# ML estimates for known or invented materials (not first-principles results)

According to ML-r²SCAN+rVV10 shifted to the HSE06 gap, LiRbO (space group Pmmn) has a refractive index at 589 nm for light polarized along c of 1.76.

According to ML-r²SCAN shifted to the HSE06 gap, barium yttrium oxide (space group Pnma, orthorhombic) has a refractive index at 589 nm for light polarized along c of 1.97.

At the ML-r²SCAN shifted to the HSE06 gap level, O$_{8}$Po$_{3}$Sn (space group I$\bar{4}$2m, tetragonal) shows a refractive index at 589 nm for light polarized along c of 2.44.

According to ML-r²SCAN shifted to the HSE06 gap, Ag$_{5}$O$_{4}$PS (space group P4/nmm, tetragonal) has a refractive index at 589 nm for light polarized along c of 2.50.